Estimates for ideal, clean interfaces

## Pm-3m NiAl(110) on I-42d CuInS2(101)
estimated r2SCAN+rVV10 results
remark: this method failed a lab check: work of separation
interfacial work of separation: 1.24 J/m2

## Fm-3m TiC(100) on a F-43m ZrCoBi(100) substrate
estimated r2SCAN+rVV10 results
remark: this method failed a lab check: work of separation
interfacial work of separation: 2.04 J/m2

## P-3m1 MgAl2C2(0001) on Pnma LaScO3(100)
estimated r2SCAN+rVV10 results
interfacial work of separation: 1.39 J/m2

## Ba(110) on GeO2(110) (rutile structure)
estimated r2SCAN+rVV10 results
remark: this method failed a lab check: a work of adhesion's change between two substrates
interfacial work of separation: 2.08 J/m2

## Pm-3n Mo₃Ga(110) on a Fm-3m HoN(100) substrate
estimated r2SCAN+rVV10 results
remark: this method failed a lab check: work of separation
interfacial work of separation: 2.71 J/m2

## Pnma Ni2Si(100) on I41/a CaWO4(112)
estimated r2SCAN+rVV10 results
remark: this method failed a lab check: work of separation
interfacial work of separation: 1.08 J/m2

## P6₂22 NbSi₂(0001) on a R-3m PdCoO₂(0001) substrate
estimated r2SCAN+rVV10 results
interfacial work of separation: 5.64 J/m2

## P6₃/mmc Hf₂S(10-10) on a Pm-3m FeCo(110) substrate
estimated r2SCAN+rVV10 results
interfacial work of separation: 3.24 J/m2

## Cmcm FeAl6(100) on P4mm PbTiO3(100)
estimated r2SCAN+rVV10 results
remark: this method failed a lab check: work of separation
interfacial work of separation: 1.56 J/m2

## Pnma PtSi(100) on P63/mmc Co(10-11)
estimated r2SCAN+rVV10 results
interfacial work of separation: 3.66 J/m2

## C2/c NdB₃O₆(10-1) on a Pna2₁ BiInO₃(110) substrate
estimated r2SCAN+rVV10 results
interfacial work of separation: 1.1 J/m2

## I-42d MgSiAs₂(001) on a R-3m Cs₂O(10-14) substrate
estimated r2SCAN+rVV10 results
interfacial work of separation: 1 J/m2